| formula | symmetry | system | method | result |
|---|---|---|---|---|
| I-42d MgGeP2(110) on Cmce Bi2TeO6(010), fit 2 | - | - | ML-r²SCAN+rVV10 with HSE06 band edges | ΔE$_{c}$ (film relative to the substrate) 0.94 eV |
| monoclinic KCrNb$_{2}$Te$_{7}$ | C2 | at 300 K | ML-r²SCAN | isochoric volumetric heat capacity 1.26 MJ/(m³ K) |